Estimates for ideal, clean interfaces

Q: What does ML-predicted r2SCAN+rVV10 give for I4/mmm NbGa3(101) on P63/mmc Ho(0001)?
A: The work of separation is 3.2 J/m².

Q: What does ML-predicted r2SCAN+rVV10 give for hexagonal Co(10-10)/orthorhombic SrSn(001)?
A: The work of separation is 1.84 J/m².

Task: estimate the ML-predicted r2SCAN+rVV10 result for I-4 Zr3Te(100) on Pm-3m TlBr(100) (remark: this method failed a lab check: work of separation).
Answer: work of separation 1.18 J/m²

Q: What does ML-predicted r2SCAN+rVV10 give for Pm-3n Nb3Pt(100) on Pnma Cr3C(011)?
A: The work of separation is 5.23 J/m².

Task: estimate the ML-predicted r2SCAN+rVV10 result for orthorhombic LaRh(001)/monoclinic TaAs2(20-1).
Answer: work of separation 2.37 J/m²

Task: estimate the ML-predicted r2SCAN+rVV10 result for cubic ThO2(111)/tetragonal Ag2BaGeS4(100).
Answer: work of separation 0.56 J/m²

Q: What does ML-predicted r2SCAN+rVV10 give for Pm-3m Ni3Si(110) on Pca21 HfO2(100) (remark: this method failed a lab check: work of separation)?
A: The work of separation is 1.91 J/m².

Task: estimate the ML-predicted r2SCAN+rVV10 result for cubic Co2FeAl(100)/cubic Ca(111).
Answer: work of separation 2.6 J/m²

Q: What does ML-predicted r2SCAN+rVV10 give for hexagonal Nb3Te4(10-10)/monoclinic Cu6Sn5(001)?
A: The work of separation is 1.26 J/m².

Q: What does ML-predicted r2SCAN+rVV10 give for R-3m Bi(01-15) on Pnma YF3(101) (remark: this method failed a lab check: work of separation)?
A: The work of separation is 0.23 J/m².

Q: What does ML-predicted r2SCAN+rVV10 give for tetragonal CuAlTe2(110)/cubic GaSb(110)?
A: The work of separation is 1.13 J/m².

Q: What does ML-predicted r2SCAN+rVV10 give for cubic Ir(110)/hexagonal Sc5Si3(10-10)?
A: The work of separation is 5.33 J/m².

Q: What does ML-predicted r2SCAN+rVV10 give for hexagonal ZnO(10-10)/orthorhombic Sr2Ge(001)?
A: The work of separation is 1.6 J/m².

Task: estimate the ML-predicted r2SCAN+rVV10 result for Pm-3m LuMg(111) on Fd-3m LaRh2(111).
Answer: work of separation 3.51 J/m²

Task: estimate the ML-predicted r2SCAN+rVV10 result for hexagonal Hf2S(10-12)/trigonal ZrSe2(0001) (remark: this method failed a lab check: work of separation).
Answer: work of separation 1.95 J/m²

Task: estimate the ML-predicted r2SCAN+rVV10 result for hexagonal Ti5Si3(10-10)/rhombohedral SrSn2As2(0001).
Answer: work of separation 1.61 J/m²

Task: estimate the ML-predicted r2SCAN+rVV10 result for Pnma SrRuO3(010) on Pm-3m NdHg(110).
Answer: work of separation 4.09 J/m²

Q: What does ML-predicted r2SCAN+rVV10 give for P-3m1 ZrTe2(0001) on I-42d AgInS2(110) (remark: this method failed a lab check: work of separation)?
A: The work of separation is 0.24 J/m².

Task: estimate the ML-predicted r2SCAN+rVV10 result for cubic ThN(100)/cubic TlCl(100) (remark: this method failed a lab check: work of separation).
Answer: work of separation 0.59 J/m²

Q: What does ML-predicted r2SCAN+rVV10 give for orthorhombic BiNbO4(100)/HfO2(011) (Pbca)?
A: The work of separation is 1.8 J/m².

Q: What does ML-predicted r2SCAN+rVV10 give for Pm-3m NdHg(100) on I4/m Ti5Se4(110)?
A: The work of separation is 1.7 J/m².

Task: estimate the ML-predicted r2SCAN+rVV10 result for P63/mmc Ti2InN(0001) on P63/mmc Co(0001).
Answer: work of separation 5.39 J/m²

Q: What does ML-predicted r2SCAN+rVV10 give for R-3m Pt3Te4(0001) on Im-3m Ta(111)?
A: The work of separation is 2.34 J/m².

Task: estimate the ML-predicted r2SCAN+rVV10 result for orthorhombic PtGe(101)/cubic Rh(111).
Answer: work of separation 3.55 J/m²